Estimated by a model fitted to DFT

When a nearest-neighbor pair of a N_O substitution and substitutional Al on the Si sublattice in α-quartz SiO2 is calculated with ML-HSE06, the stabilization energy of the pair in Al_Si(0) + N_O(+1) → Al_Si–N_O(+1) is 1.93 eV.
We ran ML-estimated HSE06 on carbon at a silicon site paired with a chromium interstitial in 3C-SiC and found that its binding energy when E_F lies at the conduction band's bottom is 1.75 eV.
We ran ML-predicted HSE06 on one O atom in an interstitial position immediately neighbouring the Hf interstitial in monoclinic HfO2 and found that its binding energy (attraction positive) for Hf_i(+4) + O_i(0) → Hf_i–O_i(+4) is 0.36 eV.
We ran ML-predicted HSE06 on one O atom in an interstitial position with Sc at a site normally held by Al as its nearest neighbour in wurtzite AlN and found that its binding energy with the Fermi level at mid-gap is 0.52 eV.